Surrogate-model predictions

formula; space group; system; theory; result
zinc-blende GaAs; F-43m; interstitial C next to interstitial Cu; ML-predicted HSE; association energy (C(i)⁻¹ + Cu(i)⁺¹ ⇌ (C(i)–Cu(i))⁰, positive = bound) 1.01 eV
molybdenite (MoS2); P6_3/mmc; Ga(Mo)-Ni(Mo) associate; ML-estimated HSE; association energy (Ga(Mo)⁻¹ + Ni(Mo)⁻¹ ⇌ (Ga(Mo)–Ni(Mo))⁻², positive = bound) 0.22 eV